Approximate values from a learned model for materials that may not exist (not first-principles results):

Task: estimate the ML-r²SCAN, from the Fermi surface result for orthorhombic Cu5RuSc6 [#65].
Answer: average plasma frequency ω_p 4.4 eV